Compound & Space group & System & Functional & Remark & Result \\
\hline
non-crystalline In$_{0.16}$Te$_{0.77}$Se$_{0.07}$ & - & - & ML-r²SCAN with HSE06's shift & a learned potential made the glass; this method failed a lab check & estimated Tauc gap 0.66 eV \\
YMg$_5$Rh$_6$ intermetallic & Cmmm & - & ML-r2SCAN & - & formation energy -0.55 eV per atom \\
lithium beryllium bismuth antimonide Li$_4$BeBiSb & P2$_1$/m & (20$\bar{1}$) facet & ML-r²SCAN+rVV10 & - & surface energy 0.49 J/m² \\
PbSn0.25Ti0.75O3/NaSbO3 on BaTiO3(001) & - & - & an ML model of a dielectric-dependent hybrid + spin-orbit coupling & this method failed a lab check & hole barrier from the first layer into the second 1.53 eV \\
rubidium thallium manganese bromide Rb$_3$TlMn$_2$Br$_9$ & P$\bar{3}$m1 & - & ML-HSE06 & - & estimated band gap 0.00 eV \\
Sr4HfTiO8 & C2/m & Hf and Sr on each other's sites, charge: 0 & ML-r2SCAN & - & energy to exchange two nearby atoms 2.63 eV \\
Ac$_2$NHSe & I$\bar{4}$m2 & - & ML-r2SCAN & - & hole mass 1.15 m_e \\
Mg3Ni2Sn2 & I4mm & (110) surface & an ML model of the study of adsorption in HSE06+D4 (starting from r²SCAN's structures) & - & adsorption energy of O by HSE06+D4 -1.03 eV \\